All results below come from a machine-learned surrogate that estimates what the named method would give; none is a calculation or measurement. Some random noise has been added.

If ML-estimated HSE06 is used for Cl on O's site next to interstitial Ru in ceria (CeO2) (Fm-3m), the resulting complex binding energy (positive = bound) for neutral pair from neutral constituents is about -0.20 eV.
Going by ML-estimated r²SCAN, the segregation energy (energy change on moving the dopant from inside the semiconductor to its most stable interface site) for one sodium atom in an interstitial position at the interface of Si(111) with an overlayer of PdTe (remark: an idealized interface) should be -2.63 eV.
In this work, the binding energy (neutral pair from neutral constituents, energy released on pairing) for Ca_{Si}–Pt_{Si} in diamond cubic Si at the ML-estimated HSE06 level is 1.4 eV.
The segregation energy (best interface site versus semiconductor bulk, negative values favour pile-up) for PdSn on Si(111) with scandium at an interstitial site at the interface (remark: an idealized interface), according to ML-estimated r²SCAN, is -2.4 eV.
Our ML-estimated HSE06 estimate of the pair binding energy (neutral pair from neutral constituents, energy cost of separating the pair) for Sb on Se's site next to Sr on W's site in 2H-WSe2 (P63/mmc) is 0.3 eV.
Estimated relaxed work of separation (impurity left on the energetically preferred surface) for the Pt(111)-on-O-terminated PtCoO$_2$(0001) (delafossite structure) interface carrying hydrogen at a coverage of 0.57 ML (remark: not checked against measurements) (ML-estimated r²SCAN): 0.7 J m-2.
For the interfacial work of separation (both surfaces relaxed, impurity retained by the one that binds it more strongly) for the In(101)/TiN(110) (rock salt structure) interface with 12.5 atoms of oxygen per square nanometre (remark: this method has passed no lab check, and failed one on pairs that react), the ML-estimated r2SCAN+rVV10 value is 1.2 J m-2.
ML-estimated r²SCAN | an interstitial manganese atom placed at the TiIr (relaxed from COD 1523519)-on-Ge(001) interface (remark: an idealized interface) | segregation energy (final minus initial energy as the dopant leaves the semiconductor interior for the best interface site) | -2.1 eV
The segregation energy (dopant energy at the best interface site minus that inside the semiconductor) obtained with ML-estimated r²SCAN for the a-Nb$_2$O$_5$/Si(001) heterointerface hosting indium substituting for Si (remark: an idealized interface; a learned potential made the glass) is -0.40 eV.
The ML-estimated HSE06 functional places the binding energy for neutral pair from neutral constituents (> 0 is attractive) for substitutional F on the O site paired with Co in an interstitial position in rutile tin(IV) oxide at -0.4 eV.
Within ML-estimated HSE06, the sequential binding energy (energy with which the preformed neutral cluster holds one further neutral interstitial) for the defect in diamond cubic Si made by adding the zirconium interstitial to a vacant site bordered by one Sb in substitutional positions comes to about 3.3 eV.
The binding energy Eb for neutral pair from neutral constituents (energy cost of separating the pair) for the (Fe(Si) + Co(i)) complex in Si, according to ML-estimated HSE06, is 1.6 eV.
Modelling the H-Si pair (HO–SiO) in ceria (cerium dioxide) with ML-estimated HSE06, one finds that the pairing energy (positive means attraction) for neutral defects is -0.11 eV.
Method: ML-estimated HSE06; property: binding energy (positive if they attract) (between neutral defects); structure: the palladium–nitrogen complex (Pd(In)–N(P)) in InP; value: 0.2 eV.
For the solute segregation energy (energy with the dopant at its preferred interface site less that with it in the semiconductor) of the Pt_i defect at the junction of HfRh$_3$ (relaxed from COD 1537856) and Si(111) (remark: an idealized interface), ML-estimated r²SCAN yields -3.4 eV.
The ML-estimated HSE06 result for the binding energy of the added interstitial of an interstitial sodium atom held at a complex of one vacancy and four Zn on adjoining lattice sites in Ge (remark: all defects neutral) is 2.0 eV.
